Machine-learning estimates, not calculations

When the titanium-silicon pair (Ti_Ga–Si_N) in wurtzite GaN is calculated with ML-estimated hybrid DFT (HSE06), the binding energy (positive if they attract) (Si_N(+1) + Ti_Ga(+1) → Si_N–Ti_Ga(+2)) is -0.17 eV.
We ran ML-predicted hybrid DFT (HSE06) on the tungsten-tin pair (W_Al–Sn_Al) in alpha-Al2O3 (R-3c, no. 167) and found that its binding energy (positive if they attract) (Sn_Al(-1) + W_Al(0) → Sn_Al–W_Al(-1)) is 0.79 eV.